Estimates for ideal, clean interfaces

Fe(110) on a ZnTe(110) substrate by ML-r2SCAN+rVV10 (remark: this method failed a lab check: work of separation) => work of separation W_sep 1.68 J m-2
Ga2AsP(100) [zincblende (110)] on a Pb2OClF(010) substrate by ML-r2SCAN+rVV10 => work of separation W_sep 0.56 J m-2
P63/mmc Re(10-11) on I41md TaP(103) by ML-r2SCAN+rVV10 => work of separation W_sep 4.51 J m-2
K(110) on a Ba3SiO5(112) substrate by ML-r2SCAN+rVV10 (remark: this method failed a lab check: work of separation) => work of separation W_sep 0.5 J m-2
Fm-3m VN(100) on Pm-3m Pd3Sn(100) by ML-r2SCAN+rVV10 => work of separation W_sep 2.44 J m-2
Ag(001) coating on Ti-terminated Ti2AlN(0001) by ML-r2SCAN+rVV10 (remark: this method has passed no lab check, and failed one on pairs that react) => work of separation W_sep 3.3 J m-2
Ba2ZnBi2(110) on a Ba2NF(0001) substrate by ML-r2SCAN+rVV10 => work of separation W_sep 0.66 J m-2
Ba3SnO(100) on a Bi(0001) substrate by ML-r2SCAN+rVV10 => work of separation W_sep 1.01 J m-2
Ta2N(0001) on an Os(0001) substrate by ML-r2SCAN+rVV10 => work of separation W_sep 6.47 J m-2
Co2MnGa(111) on a Nd2O2S(0001) substrate by ML-r2SCAN+rVV10 (remark: this method failed a lab check: work of separation) => work of separation W_sep 2.26 J m-2
PrH2(110) on a MgGeP2(110) substrate by ML-r2SCAN+rVV10 (remark: this method failed a lab check: work of separation) => work of separation W_sep 1.79 J m-2
Ti(0001) on ZrO2(001) (tetragonal zirconia structure) by ML-r2SCAN+rVV10 (remark: this method failed a lab check: a work of adhesion's change between two substrates) => work of separation W_sep 3.42 J m-2
ZnSe(110) on a SrGd2O4(001) substrate by ML-r2SCAN+rVV10 => work of separation W_sep 0.59 J m-2
LuMg(110) on a Ta2N(10-10) substrate by ML-r2SCAN+rVV10 => work of separation W_sep 3.37 J m-2
LaS(100) on a ZnSe(110) substrate by ML-r2SCAN+rVV10 (remark: this method failed a lab check: work of separation) => work of separation W_sep 0.87 J m-2
Nb3Se4(10-10) on an AlB2-type YSi2(11-20) substrate by ML-r2SCAN+rVV10 => work of separation W_sep 1.28 J m-2